sodium yttrium zirconium selenide (Na2Y2ZrSe6) (C2/m, monoclinic) | ML-r2SCAN+rVV10 | effective mass of holes: 0.66 m_e
ordered Cs0.5K0.5MgP (P4mm, tetragonal) | ML-r2SCAN+rVV10 | effective mass of holes: 0.91 m_e
barium gallium oxide (Ba8Ga8O19) (C2/m, monoclinic) | ML-r²SCAN | effective mass of holes: 9.4 m_e
Ca4AgAsSe2 (I4/mmm) | ML-r2SCAN+rVV10 | effective mass of holes: 0.46 m_e
Na2Li2MnMo2Se6 (C2/m, monoclinic) | ML-r²SCAN | effective mass of holes: 1.83 m_e
RbAlSb2S7 (C2, monoclinic) | ML-r2SCAN+rVV10 | effective mass of holes: 1.75 m_e
Ca2La2Al3Ga3O14 (P-3m1) | ML-r²SCAN | effective mass of holes: 2.49 m_e
Cs-In compound CsIn (Fddd, orthorhombic) | ML-r²SCAN | effective mass of holes: 1.06 m_e
AlC3NH8Br2 (P-1) | ML-r2SCAN+rVV10 | effective mass of holes: 4.8 m_e
AgGa(SeO4)2 (R-3, rhombohedral) | ML-r2SCAN+rVV10 | effective mass of holes: 5.9 m_e
Y2Er2ZrCo2S11 (C2/c, monoclinic) | ML-r²SCAN | effective mass of holes: 1.38 m_e
Cu2AsBr5 (P1) | ML-r2SCAN+rVV10 | effective mass of holes: 3.07 m_e